Compound; Space group; Method; Formation energy from the elements [eV atom⁻¹]
Ba3Rh2In4; C2/m; ML-r²SCAN; -0.51
O5Sr3Ti; Pmmn; ML-r²SCAN0; -3.26
Ga2Mg5Zr6; Pbam; ML-r²SCAN+rVV10; -0.19
Mg22SnY6; R3m; ML-r²SCAN; -0.11
Au2Ga2YZn; P-3m1; ML-r²SCAN; -0.53
AgBi2O6Rh; R3; ML-r²SCAN; -0.88
F12Ga3K2Rb; R-3m; ML-r²SCAN; -3.03
O4RuY; P2/c; ML-r²SCAN; -2.30